{"compound": "SrCl2 (strontium dichloride)", "space_group": "Pnma, no. 62", "method": "ML-r2SCAN+rVV10", "remark": "without LO-TO splitting", "highest zone-center phonon [cm⁻¹]": 226}
{"compound": "Ta4Nb3V", "space_group": "P4/mmm, no. 123", "method": "ML-DFT-r2SCAN", "remark": "without LO-TO splitting", "highest zone-center phonon [cm⁻¹]": 238}
{"compound": "Mg4Pd15Bi", "space_group": "P4/mmm, no. 123", "method": "ML-DFT-r2SCAN", "remark": "without LO-TO splitting", "highest zone-center phonon [cm⁻¹]": 249}
{"compound": "Pb3TiO6", "space_group": "C2/m", "method": "ML-r2SCANh", "remark": "without LO-TO splitting", "highest zone-center phonon [cm⁻¹]": 672}
{"compound": "LaMgAg2", "space_group": "P63/mmc, no. 194", "method": "ML-DFT-r2SCAN", "remark": "without LO-TO splitting", "highest zone-center phonon [cm⁻¹]": 207}
{"compound": "YFe4Al8", "space_group": "I4/mmm, no. 139", "method": "ML-DFT-r2SCAN", "remark": "without LO-TO splitting", "highest zone-center phonon [cm⁻¹]": 389}
{"compound": "CaCrIn2O7", "space_group": "Cc, no. 9", "method": "ML-PBEsol+U", "remark": "without LO-TO splitting", "highest zone-center phonon [cm⁻¹]": 889}
{"compound": "Sr2Al2Si3", "space_group": "C2/m, no. 12", "method": "ML-DFT-r2SCAN", "remark": "without LO-TO splitting", "highest zone-center phonon [cm⁻¹]": 427}
{"compound": "Ba3CrNb32O56", "space_group": "Pm, no. 6", "method": "ML-DFT-r2SCAN", "remark": "without LO-TO splitting", "highest zone-center phonon [cm⁻¹]": 753}
{"compound": "HfMg3B48C2", "space_group": "P-1, no. 2", "method": "ML-DFT-r2SCAN", "remark": "without LO-TO splitting", "highest zone-center phonon [cm⁻¹]": 1201}
{"compound": "Sc2SiF2", "space_group": "P-3m1, no. 164", "method": "ML-r2SCAN+rVV10", "remark": "without LO-TO splitting", "highest zone-center phonon [cm⁻¹]": 420}
{"compound": "TiMnAs4O14", "space_group": "P-1", "method": "ML-r2SCAN+U+rVV10", "remark": "without LO-TO splitting", "highest zone-center phonon [cm⁻¹]": 1008}
{"compound": "Hf3Pt4Te4", "space_group": "I-42m, no. 121", "method": "ML-DFT-r2SCAN", "remark": "without LO-TO splitting", "highest zone-center phonon [cm⁻¹]": 191}
{"compound": "K3TlO2", "space_group": "Pnma, no. 62", "method": "ML-DFT-r2SCAN", "remark": "without LO-TO splitting", "highest zone-center phonon [cm⁻¹]": 420}
{"compound": "ZnBeBPN4", "space_group": "P41", "method": "ML-DFT-r2SCAN", "remark": "without LO-TO splitting", "highest zone-center phonon [cm⁻¹]": 1147}
{"compound": "BeLu4Se7", "space_group": "C2, no. 5", "method": "ML-HSEsol", "remark": "without LO-TO splitting", "highest zone-center phonon [cm⁻¹]": 457}
{"compound": "K4NiAs2", "space_group": "R-3m, no. 166", "method": "ML-r2SCAN+rVV10", "remark": "without LO-TO splitting", "highest zone-center phonon [cm⁻¹]": 303}
{"compound": "CrAs3O9", "space_group": "Cc", "method": "ML-r2SCAN+U", "remark": "without LO-TO splitting", "highest zone-center phonon [cm⁻¹]": 1006}
{"compound": "CuNSe", "space_group": "C2/m, no. 12", "method": "ML-r2SCAN+U+rVV10", "remark": "without LO-TO splitting", "highest zone-center phonon [cm⁻¹]": 2583}
{"compound": "Pb2CuBS4", "space_group": "I-4", "method": "ML-DFT-r2SCAN", "remark": "without LO-TO splitting", "highest zone-center phonon [cm⁻¹]": 669}
{"compound": "Sn15SiO17", "space_group": "Pmm2, no. 25", "method": "ML-r2SCAN+rVV10", "remark": "without LO-TO splitting", "highest zone-center phonon [cm⁻¹]": 812}
{"compound": "SeIn2S4", "space_group": "Imm2, no. 44", "method": "ML-r2SCAN+rVV10", "remark": "without LO-TO splitting", "highest zone-center phonon [cm⁻¹]": 392}
{"compound": "La4Hf4NbSb3O20", "space_group": "Pbca, no. 61", "method": "ML-DFT-r2SCAN", "remark": "without LO-TO splitting", "highest zone-center phonon [cm⁻¹]": 800}
{"compound": "Sr2SiTe2S2", "space_group": "P21/m", "method": "ML-r2SCAN+rVV10", "remark": "without LO-TO splitting", "highest zone-center phonon [cm⁻¹]": 511}